Rough figures, taken from calculations and perturbed at random

Task: estimate the approximate r2SCAN result for the interstitial Hf atom in the +2 charge state in zinc-blende ZnSe.
Answer: migration barrier (in all three dimensions) 0.53 eV

Q: What does approximate r2SCAN give for Ag(i)(+2) in anatase TiO2 (unpaired electrons: 1)?
A: The long-range migration barrier (in all three dimensions) is 0.79 eV.